At the ML-DFT (r2SCAN) level, AuTcSi4 (P2_1/m, no. 11) shows a volume of 15.4 Å³ per atom.
According to ML-r2SCAN+U, NiGeO3 (P-1) has a volume of 10.7 Å³ per atom.